Estimates, from a fitted model

# ML-estimated static dielectric constant; ML-estimated volume per atom [Å³ per atom]
HfCaN3 is 27.6 12.81
ZnNbAgO4 is 15.0 12.69
Zn4Al6O13 is 8.6 9.66
I41/amd SmTiO4 is 20.1 12.92
Be0.2Mg0.8O is 9.8 8.90
SbBi4ClO8 is 29.1 16.49
Mg4LiB3O9 is 8.3 9.22
In2EuNaSb3 is 21.5 31.1
Ti0.25Zr0.2Ce0.05Hf0.25Sn0.25O2 is 33.0 11.70
ZrMgSb2O8 is 14.6 11.45
Si0.8Sn0.2O2 is 6.2 12.83
SrZr0.21Sn0.79O3 is 20.2 13.27
Mg3Sb1.67Bi0.33 is 28.0 26.4
Ge3Sb4O12 is 10.1 15.29
BaZr0.4Ti0.6O3 is 123 13.59
CuI2 is 7.9 32.1